Machine-learning estimates, not calculations

- cubic Y2O3 (space group Ia-3), complex of a C_O substitution and a vacant O site: ML-predicted HSE06 (remark: shallow levels aren't counted) energy of the +8/+6 transition above the valence band top 1.44 eV
- bixbyite In2O3 (space group Ia-3), Ge_In-Cr_i pair: estimated HSE06 (remark: shallow levels aren't counted) ε(+2/+1) − E_V 2.11 eV
- monoclinic ZrO2, Nb_Zr-Ti_Zr pair: ML-HSE06 energy lowering upon pairing, Nb_Zr(-1) + Ti_Zr(-1) → Nb_Zr–Ti_Zr(-2) -0.16 eV
- HfZrO4, Sc(i) in the +3 charge state, ordered ferroelectric: estimated HSE06 hopping barrier for long-range diffusion 2.49 eV